This document contains no calculations or measurements, only machine-learned estimates of what each named method would give. Some random noise has been added.

In the estimated HSE06 description of the nearest-neighbour configuration of one H atom in place of a host O atom and substitutional N on the O site in litharge-type SnO, the binding energy (energy released when two neutral defects form a neutral pair) is 0.59 eV.
For an extra Cu atom between lattice sites immediately neighbouring Ti occupying one Zn site in wurtzite ZnO, the neutral-pair binding energy (positive when the pair is more stable than its separate neutral parts) expected from estimated HSE06 is 0.4 eV.
Within estimated HSE06, the binding energy (drop in energy from two distant neutral defects to one neutral pair) for P on the N sublattice and S at a site normally held by N in adjacent positions in the AlN (P63mc) lattice comes to 0.78 eV.
Applied to a single Ni interstitial directly beside Ni substituting for Ge in GeO2 (P42/mnm), estimated HSE06 gives the defect binding energy (pair and separate parts all uncharged, positive means bound) as about 3.6 eV.
The work of separation (relaxed, with the impurity staying on whichever surface gives the lower energy) that estimated r2SCAN+rVV10 assigns to an interface holding an amount of O equivalent to 1/4 ML between Co(0001) and ThO2(111) (fluorite structure) (remark: this method failed a lab check: a work of adhesion's change between two substrates) is 0.8 J/m2.
Estimated r2SCAN interfacial work of separation for RuAl(110) in contact with YOF(0001) (rhombohedral oxyfluoride structure) across an interface containing an amount of Mg equivalent to 0.50 ML (remark: not checked against measurements): 0.8 J/m2.
Estimated HSE06 binding energy for silicon with one Be atom in place of a host Si atom sitting right next to the Ti-on-Si substitution (remark: all defects neutral): 0.8 eV.
[estimated r2SCAN] The interfacial dopant segregation energy for Mg occupying one Ge site at the interface of WSi2 on Ge(001) (remark: an idealized interface) is -2.0 eV.
At the estimated r2SCAN level, the interfacial work of separation for the Ir(001)/Al2O3(100) (β-gallia structure) boundary decorated with N at 6.1 atoms per nm² (remark: not checked against measurements) is 0.13 J/m².
Q: What is the estimated r2SCAN bulk-to-interface transfer energy (dopant energy at the best interface site minus that in the semiconductor) for a substitutional In atom in the interfacial region of Ti3Rh5/SiGe(110) (remark: an idealized interface)? A: about -1.1 eV.
